Machine-learning estimates, not calculations

tetragonal ZrO2 (zirconia) (space group P42/nmc, no. 137), Au interstitial migration, tetragonal, triply positive
functional: estimated r2SCAN meta-GGA
migration barrier: 2.24 eV

cubic GaP (gallium phosphide) (space group F-43m, no. 216), diffusion of P-site C via P vacancies, zinc-blende, doubly positive
functional: ML-r2SCAN meta-GGA
migration barrier: 2.37 eV